Surrogate-model predictions

rhombohedral LaAlO3, interstitial Co beside Zn on the La site by estimated HSE06 => binding energy evaluated at the conduction band's bottom 1.19 eV
wurtzite GaN, 1NN complex of Cd substituting for Ga with a single Fe interstitial by estimated HSE06 => binding energy evaluated at the valence band's top 1.2 eV
theta-Al2O3 in C2/m, titanium on the aluminum site next to a Be_i interstitial by estimated HSE06 => complex binding energy for total charge 0 0.75 eV
α-quartz SiO2 in P3221, Be on Si's site next to interstitial F by ML-HSE06 => complex binding energy, Be_Si(0) + F_i(+1) → Be_Si–F_i(+1) 1.8 eV
2H-WSe2, interstitial K atom and C on the Se sublattice on neighbouring sites by ML-HSE06 => neutral-state association energy 1.62 eV
monoclinic HfO2, W occupying one Hf site directly beside one W atom in place of a host Hf atom by ML-estimated HSE06 => binding energy for all-neutral constituents 0.17 eV
wurtzite ZnO in P63mc, complex of an extra, interstitial C atom and interstitial Zn by ML-HSE06 => binding energy (positive if they attract) (between neutral defects) 0.78 eV
diamond cubic Si in Fd-3m, Fe interstitial beside Sb on the Si site by ML-HSE06 => defect-pair binding energy for Sb_Si(+1) + Fe_i(+1) → Sb_Si–Fe_i(+2) -0.4 eV
bixbyite In2O3, extra, interstitial potassium atom beside substitutional zinc on the indium sublattice by surrogate HSE06 => binding energy when E_F lies at mid-gap 0.78 eV
hexagonal BN, Cu_B-Li_B pair by ML-predicted HSE06 => energy released by the reaction Cu_B(-1) + Li_B(-2) → Cu_B–Li_B(-3) -0.74 eV
β-Ga2O3 in C2/m, interstitial C atom paired with Cd occupying one Ga site at nearest-neighbour distance by ML-HSE06 => binding energy evaluated at the conduction band's bottom 0.34 eV
zircon, ZrSiO4, complex of an Ag_Zr substitution and La replacing a Si atom by ML-HSE06 => fixed-charge binding energy (q = -2) 0.88 eV
bixbyite Sc2O3, first-neighbour pair formed by N on the O sublattice and interstitial C by estimated HSE06 => binding energy (positive if they attract) (N_O(+1) + C_i(+4) → N_O–C_i(+5)) 0.01 eV
germanium, nearest-neighbor pair of Mg in place of one Ge atom and Al at a Ge site by ML-HSE06 => reaction energy gain for Al_Ge(-1) + Mg_Ge(-2) + 2 h⁺ → Al_Ge–Mg_Ge(-1) -0.15 eV
InGaZnO4 in P2/m, Cd_Ga substitutional defect next to one S atom in place of a host O atom, an ordered alloy by ML-predicted HSE06 => energy gain upon Cd_Ga(-1) + S_O(+4) → Cd_Ga–S_O(+3) 2.16 eV
hexagonal La2O3, nearest-neighbor pair of gallium in place of one oxygen atom and aluminum substituting for lanthanum by surrogate HSE06 => binding energy (positive if they attract) (Al_La(0) + Ga_O(+1) → Al_La–Ga_O(+1)) 1.61 eV
bromellite (BeO), Se_O substitutional defect paired with substitutional B on the Be site at nearest-neighbour distance by ML-HSE06 => fixed-charge binding energy for B_Be(-1) + Se_O(0) → B_Be–Se_O(-1) 1.76 eV
zinc-blende SiGe in F-43m, Li_i-O_i pair, an ordered alloy by estimated HSE06 => binding energy (positive if they attract) (Li_i(+1) + O_i(0) → Li_i–O_i(+1)) 0.35 eV
rutile GeO2 in P42/mnm, C_O substitutional defect and Ge at an interstitial site side by side by ML-HSE06 => charge-neutral pair binding energy 5.4 eV
fluorite CeO2, C_Ce-Ga_Ce pair by ML-predicted HSE06 => fixed-charge binding energy (q = +4) 0.85 eV
3C-SiC, nearest-neighbour configuration of Sn occupying one Si site and the Si vacancy by ML-HSE06 => complex binding energy, Sn_Si(0) + v_Si(0) → Sn_Si–v_Si(0) 0.21 eV
hafnon (HfSiO4), 1NN complex of one Y atom in place of a host Si atom with Nb occupying one Hf site by estimated HSE06 => binding energy (positive if they attract) (Fermi level at mid-gap) 0.81 eV
cubic diamond (C), Be on a lattice site paired with an interstitial vanadium atom by ML-HSE06 => pair binding energy ($\mathrm{Be_{C}}$′ + $\mathrm{vanadium_{i}}^{••}$ -> ($\mathrm{Be_{C}}$–$\mathrm{vanadium_{i}}$)$^{•}$, energy released on pairing) 5.25 eV
zinc-blende GaP in F-43m, Ag_Ga substitution paired with substitutional Sc on the Ga sublattice by ML-HSE06 => Fermi-level-dependent binding energy at the conduction band's bottom 0.05 eV